Machine-learning estimates, not calculations

* monoclinic HfO2, Li on Hf's site next to N on O's site: estimated HSE06 binding energy of the pair in charge state +4 4.06 eV
* w-AlN, Lu_Al-Mn_Al pair: surrogate HSE06 stabilization energy of the pair in Lu_Al(0) + Mn_Al(+1) → Lu_Al–Mn_Al(+1) 0.19 eV
* bulk hexagonal BN, S_N-Co_i complex: ML-HSE06 complex binding energy for total charge +1 0.54 eV
* beta-Ga2O3, Cr_i-H_i pair: ML-predicted HSE06 binding energy (positive if they attract) (Cr_i(+3) + H_i(+1) → Cr_i–H_i(+4)) -0.9 eV
* monoclinic ZrO2 [P21/c], Zn_Zr substitutional defect with Ga occupying one Zr site as its nearest neighbour: ML-predicted HSE06 binding energy evaluated at the host's own trapped hole's level 0.66 eV
* cubic ZnSe, Ba_Zn-Li_i complex: surrogate HSE06 energy lowering upon pairing, Ba_Zn(0) + Li_i(+1) → Ba_Zn–Li_i(+1) 0.17 eV
* 4H-SiC, complex of a Bi_C substitution and a copper atom at an interstitial site: estimated HSE06 binding energy in the neutral charge state 1.27 eV
* zinc-blende GaAs, Nb_Ga-Te_As pair: surrogate HSE06 pair binding energy (Nb_Ga(+1) + Te_As(+1) → Nb_Ga–Te_As(+2)) -0.21 eV